Machine-learning estimates, not calculations

cubic germanium(110) with a cubic potassium zinc fluoride (110) overlayer; surrogate r²SCAN+rVV10; interfacial work of separation 0.9 J/m2
cubic aluminum arsenide (110) with a bcc sodium(111) overlayer; surrogate r²SCAN+rVV10 (remark: this method failed a lab check: work of separation); interfacial work of separation 0.9 J/m2
Fm-3m HfB12(100) on Fm-3m Co(100); surrogate r²SCAN+rVV10; interfacial work of separation 4.7 J/m2
cubic cesium hexachloroplatinate (110) with a post-perovskite CaPtO3(110) overlayer; surrogate r²SCAN+rVV10; interfacial work of separation 0.8 J/m2
cubic indium antimonide (111)B with a hexagonal nickel nitride (0001) overlayer; surrogate r²SCAN+rVV10 (remark: this method failed a lab check: work of separation); interfacial work of separation 2.6 J/m2
cubic niobium-tin(100) with a trigonal Ni2In3(0001) overlayer; surrogate r²SCAN+rVV10; interfacial work of separation 2.9 J/m2
Im-3m V(110) on R-3m TlBiTe2(10-14); surrogate r²SCAN+rVV10 (remark: this method failed a lab check: work of separation); interfacial work of separation 2.5 J/m2
Au(111) on TiSi-ended Ti5Si3(0001) (Mn5Si3 structure); surrogate r²SCAN+rVV10 (remark: this method has passed no lab check, and failed one on pairs that react); interfacial work of separation 2.6 J/m2
rhombohedral cesium dichloroiodide (01-12) with a cubic Ca3SnO(110) overlayer; surrogate r²SCAN+rVV10; interfacial work of separation 1.9 J/m2
anti-anatase-type dimolybdenum nitride (101) with a niobium(110) overlayer; surrogate r²SCAN+rVV10 (remark: this method has passed no lab check, and failed one on pairs that react); interfacial work of separation 4.7 J/m2
MAX-phase Ti2AlN(0001) with a cubic vanadium nitride (100) overlayer; surrogate r²SCAN+rVV10; interfacial work of separation 4.2 J/m2
Hf(0001) on KMgF3(110) (cubic perovskite structure); surrogate r²SCAN+rVV10 (remark: this method failed a lab check: a work of adhesion's change between two substrates); interfacial work of separation 1 J/m2
δ-Ni2Si(001) with a cubic iron(110) overlayer; surrogate r²SCAN+rVV10; interfacial work of separation 4.2 J/m2
η′-Cu6Sn5(110) with a hexagonal zinc(10-10) overlayer; surrogate r²SCAN+rVV10; interfacial work of separation 1.7 J/m2
orthorhombic Ag2GeS3(100) with an orthorhombic Pd3B(110) overlayer; surrogate r²SCAN+rVV10 (remark: this method failed a lab check: work of separation); interfacial work of separation 1.3 J/m2
cubic cobalt aluminide (110) with a monoclinic zirconium tritelluride (10-1) overlayer; surrogate r²SCAN+rVV10; interfacial work of separation 1.7 J/m2